compound & space group & method & remark & result \\
\hline
amorphous Se55Y35Al10 oxide & - & an ML model of a learned potential & - & mass per unit volume 4.08 g/cm3 \\
single-layer WS₂/Hf(0001) interface & - & ML-r2SCAN+rVV10 with HSE06 band edges & this method failed a lab check & n-type Schottky barrier 0.83 eV \\
Sr₉Mg₂₃Ge₂PdO₃₇ & C2/c & ML-r2SCAN0 & - & formation energy per atom -2.83 eV/atom \\
WCuB (tungsten copper boride) & Pmma & ML-r²SCAN & - & plasma frequency 3.39 eV \\